Estimates, from a fitted model

# ML-estimated θ_D [K]; ML-estimated polycrystalline bulk modulus [GPa]; ML-estimated formation enthalpy [eV per atom]; ML-estimated highest phonon frequency [cm⁻¹]
Cd0.95Zn0.05GeAs2 is 250 68 -0.13 274
Sb7W3 is 270 120 0.06 231
Ni2Sn is 310 160 -0.23 255
Y2PdCoO6 is 440 190 -2.5 632
VMo3 is 450 240 -0.10 293
PrGa4Ni is 320 90 -0.58 245
SmBiSe (P4/nmm, No. 129) is 200 66 -1.4 168
PdNb3Se6 is 220 76 -0.9 300
IrSi3P2 is 510 150 -0.54 507
Mo3Re2Ga3 is 400 230 -0.16 298
GdAgSnTe3 is 170 40 -0.77 154
VNi5P is 430 210 -0.40 394
TaNiS5 is 260 39 -0.71 488
Sr2Ti2P2OF2 is 350 80 -2.6 542
Nd3ZrBi5 is 180 65 -0.9 165
Sr2Mn3P2S2 is 290 55 -1.3 350
Mg0.08Ag0.92 is 220 100 -0.04 196
DyMgMn is 250 52 -0.08 250
AlCr2N is 610 150 -0.53 578
Ni1.1Pd0.9Zn11 is 340 110 -0.23 263
ErRe3O12 is 250 40 -2.1 1063
P7Hf3 is 430 140 -0.9 444
YPd2In is 240 110 -0.8 180
Ta2V2.1Si1.9 is 440 210 -0.59 471